ML estimates for known or invented materials.

With ML-r2SCAN with hybrid band edges, we obtain for Hf0.6Sc0.4O1.8 deposited on Si (remark: a learned potential made the glass; this method failed a lab check) an electron injection barrier of 1.52 eV. Calculations on Al4SiS8 (space group F-43m) with ML-r2SCAN+rVV10 yield a r2SCAN-BTE orientationally averaged lattice thermal conductivity at 300 K in the isotopically pure limit of 7.5 W/m·K.